## Sr4Al2O6(O2) (P21/c)
ML-HSE06 results
remark: without LO-TO splitting
highest optical phonon frequency at Γ: 904 1/cm

## LuZrSbO6 (P312)
ML-PBE0 results
remark: without LO-TO splitting
highest optical phonon frequency at Γ: 706 1/cm

## Ba2MoInO6 (I4/mmm)
ML-r2SCAN+U results
remark: without LO-TO splitting
highest optical phonon frequency at Γ: 795 1/cm

## In2TiO5 (Cmcm)
ML-r2SCAN results
remark: without LO-TO splitting
highest optical phonon frequency at Γ: 773 1/cm

## RhAsSe (P213)
ML-r2SCAN results
remark: without LO-TO splitting
highest optical phonon frequency at Γ: 277 1/cm

## YSc3O12 (P2/c)
ML-r2SCAN+rVV10 results
remark: without LO-TO splitting
highest optical phonon frequency at Γ: 1158 1/cm

## Dy8CoGa3 (P63mc)
ML-r2SCAN results
remark: without LO-TO splitting
highest optical phonon frequency at Γ: 197 1/cm

## Sc12Cr2Ni3Se8 (P1)
ML-r2SCAN results
remark: without LO-TO splitting
highest optical phonon frequency at Γ: 299 1/cm

## K3Pa4H3Se10 (R3m)
ML-r2SCAN results
remark: without LO-TO splitting
highest optical phonon frequency at Γ: 1348 1/cm

## Ga2BiMo3O12 (Cmmm)
ML-r2SCAN results
remark: without LO-TO splitting
highest optical phonon frequency at Γ: 816 1/cm

## HfCrP (P21/m)
ML-r2SCAN results
remark: without LO-TO splitting
highest optical phonon frequency at Γ: 380 1/cm

## Sr2GeAs4S10 (I4/mmm)
ML-r2SCAN+rVV10 results
remark: without LO-TO splitting
highest optical phonon frequency at Γ: 444 1/cm

## LiMgAsO4 (Cm)
ML-r2SCAN results
remark: without LO-TO splitting
highest optical phonon frequency at Γ: 881 1/cm

## Mn2GaFe3Ir2O16 (P1)
ML-r2SCAN+U results
remark: without LO-TO splitting
highest optical phonon frequency at Γ: 741 1/cm

## CsLi2Sb (R-3m)
ML-r2SCAN+rVV10 results
remark: without LO-TO splitting
highest optical phonon frequency at Γ: 379 1/cm

## PbSrPtO3 (P-1)
ML-r2SCAN results
remark: without LO-TO splitting
highest optical phonon frequency at Γ: 649 1/cm